| compound | symmetry | case | method | remark | result |
|---|---|---|---|---|---|
| K9Na6Ga5O15 | R3m | (0001) surface | ML-r²SCAN | - | IP 2.98 eV |
| amorphous Ti72Mg28 oxynitride with 28% N | - | - | ML-r²SCAN | a learned potential made the glass | static dielectric constant 27.3 |
| amorphous Y56Ir44 oxide | - | - | ML-r²SCAN with HSE06's shift | a learned potential made the glass; this method failed a lab check | estimated Tauc-plot optical bandgap 3.73 eV |
| amorphous Y43Ta35S22 oxide | - | - | ML-r²SCAN | a learned potential made the glass | estimated bandgap energy with band tails included 3.90 eV |
| NaH2S3 | P1 | - | ML-r²SCAN+rVV10 | - | ΔH_f -0.40 eV/atom |
| film of TaRu on CdS(000-1) | - | - | ML-r²SCAN | - | interfacial energy 0.15 J/m^2 |
| Y4Mn5Al28Cu15 | Fm-3m | (211) facet | ML-r²SCAN | - | surface energy per unit area 1.59 J/m^2 |
| amorphous Si80B20 oxynitride with 82% N | - | - | ML-r²SCAN+rVV10 | a learned potential made the glass | mass density (ρ) 2.84 g/cm³ |
| Zn3BN3 | P63/mmc | Zn self-interstitial, at the chemical potential limit most favorable to the defect | ML-r²SCAN with HSE06 band edges | further charges may be stable | formation energy for E_F in the middle of the band gap 1.77 eV |
| melt-quenched amorphous lithium tellurium niobium bismuth oxide (Li0.45Te0.42Nb0.08Bi0.05O1.34) | - | - | ML-r²SCAN | a learned potential made the glass | static dielectric constant 17.1 |
| Hf9Ge3C2N7 | Cm | - | ML-r²SCAN | - | ΔH_f -1.42 eV/atom |
| La4Si2O7Se3 | I41/amd | Ta substituting for La | ML-r²SCAN with HSE06 band edges | further charges may be stable | transition level ε(0/1-) measured from the VBM 2.51 eV |